# Neural-network predictions for real and hypothetical materials (not simulated directly)

Ga2Mg2PN5 in #1
functional: ML-HSE06 hybrid DFT
estimated band-gap energy: 4.0 eV

Be3MgSe4 in #121
functional: ML-HSE06 hybrid DFT
estimated band-gap energy: 3.7 eV

W7OsCu16O32 in #1
functional: ML-HSE06 hybrid DFT
estimated band-gap energy: 1.5 eV

Th2TiO6 in Pbcn
functional: ML-HSE06 hybrid DFT
estimated band-gap energy: 5.3 eV

MgLiP in #216
functional: ML-HSE06 hybrid DFT
estimated band-gap energy: 2.2 eV

CuScSr2KCsCl8 in #2
functional: ML-HSE06 hybrid DFT
estimated band-gap energy: 3.6 eV

Ag4Hf3Ac2CsF23 in #2
functional: ML-HSE06 hybrid DFT
estimated band-gap energy: 4.8 eV

ZnYF5 in #15
functional: ML-DD-r2SCANH with spin-orbit coupling
estimated band-gap energy: 10.9 eV

CsRbU3PtO12 in Cm
functional: ML-HSE06 hybrid DFT
estimated band-gap energy: 2.8 eV

MoGeO5 in Cc
functional: ML-G0W0 with spin-orbit coupling
estimated band-gap energy: 4.2 eV

Al2CuS4 in #121
functional: ML-HSE06 hybrid DFT
estimated band-gap energy: 0.0 eV

WTaAgO6 in #149
functional: ML-HSE06 hybrid DFT
estimated band-gap energy: 3.0 eV